ML estimates for possibly hypothetical materials (not calculations):

Task: estimate the ML-HSE result for Ca4Y2Al3Cd2BiO18 in P-1.
Answer: ion-clamped dielectric constant 3.92

Q: What does ML-r²SCAN give for La3Zn2Sb3O14 in R-3m?
A: The high-frequency dielectric constant ε∞ (r2SCAN) is 4.15.

Q: What does ML-HSE give for C4H8Br2NpO3 in #15?
A: The ion-clamped dielectric constant is 2.94.

Q: What does ML-HSE give for Tl4NbBaK3Se11 in #62?
A: The ion-clamped dielectric constant is 7.45.